ML estimates for possibly hypothetical materials (not simulated directly):

ML-r2SCAN+rVV10 run on amorphous Ti74Nb26 oxide (remark: a learned potential made the glass) finished: density = 4.14 g/cm^3
ML-r2SCAN+rVV10 run on SbTe glass (atomic ratio Sb:Te = 42:58) (remark: a learned potential made the glass) finished: density = 5.87 g/cm^3